ML estimates for known or invented materials (not simulated directly)

Ca8Sb5Te (I-4) by ML-r2SCAN+rVV10 -> maximum plasma frequency 1.7 eV
SrMgAg2Ga (Imm2) by ML-r2SCAN -> maximum plasma frequency 5.8 eV